Estimated by a model fitted to DFT

zinc-blende BAs, mobile interstitial Ta in charge state -1; estimated r2SCAN; migration energy: 2.51 eV
W [Im-3m], vacancy-mediated Lu diffusion, bcc, on W's site, paired with a vacancy of W; ML-predicted r2SCAN; diffusion barrier: 2.11 eV
Al2O3 [R-3c], C on interstitial sites [0], corundum; ML-r2SCAN; migration barrier: 2.55 eV
quartz-type GeO2, Fe interstitial in charge state +1; ML-HSE06; migration barrier: 0.19 eV
CdTe [F-43m], interstitial N atoms with charge -3, zinc-blende; estimated r2SCAN; migration barrier: 1.32 eV
TiO2 [P42/mnm], P hopping via vacancies, rutile, on O's site, paired with a vacancy of O, charge +1; ML-HSE06; rate-limiting migration barrier: 1.86 eV
SiO2 [P3221], 0 state of interstitial Fe atoms, α-quartz; ML-predicted HSE06; diffusion barrier: 0.37 eV
Y3Al5O12 [Ia-3d], Sb_int with charge +1, garnet; surrogate HSE06; migration energy: 0.85 eV
GaP, -1 state of F_P–V_P pair, zinc-blende; estimated r2SCAN; energy barrier for diffusion (excluding formation): 2.64 eV
Y2O3 [Ia-3], I on the O site paired with a O vacancy in charge state +1, bixbyite; ML-r2SCAN; diffusion barrier: 3 eV
rhombohedral YOF, As(i) carrying total charge +3; ML-predicted r2SCAN; diffusion barrier: 1.86 eV
Si2N2O, Ti in interstitial configuration in the +1 charge state, orthorhombic; surrogate HSE06; migration enthalpy: 0.77 eV
YF3 [Pnma], migration of interstitial Ge, orthorhombic, charge +4; ML-estimated r2SCAN; migration barrier: 1.92 eV
SiGe, ordered as zinc blende (the real alloy is random), O(i)^-2; ML-predicted HSE06; long-range migration barrier: 1.82 eV
rock-salt MgO, Na interstitial in the +1 charge state; ML-estimated r2SCAN; migration barrier: 1.29 eV
ZnTe [F-43m], S on Te moving with a neighbouring V_Te in charge state 0, zinc-blende; ML-estimated HSE06; migration barrier: 1.99 eV
HfO2, vacancy-mediated Se_O (V_O partner) with charge +2, monoclinic; ML-predicted r2SCAN; migration barrier: 2.62 eV
TaC [Fm-3m], In_C bound to a nearest-neighbour C vacancy, rock-salt; ML-r2SCAN; diffusion barrier: 4.6 eV
ZrO2 [P42/nmc], Si_Zr with a neighbouring V_Zr carrying total charge -4, tetragonal; ML-estimated HSE06; hopping barrier for long-range diffusion: 3.58 eV
AlAs [F-43m], Si migration by the interstitial mechanism, zinc-blende, charge 0; ML-r2SCAN; rate-limiting migration barrier: 0.92 eV
La2O3, interstitial Zr atom [+2], hexagonal; ML-estimated HSE06; migration barrier: 1.67 eV
TaN, N-site Hf with an adjacent N vacancy, WC-type; ML-estimated r2SCAN; migration enthalpy: 4.8 eV
rutile SnO2, Ti_i in charge state +2; ML-estimated r2SCAN; migration barrier: 1.03 eV
Si [Fd-3m], Zn_Si–V_Si pair carrying total charge +2, diamond-cubic; ML-estimated r2SCAN; activation energy for migration: 1.21 eV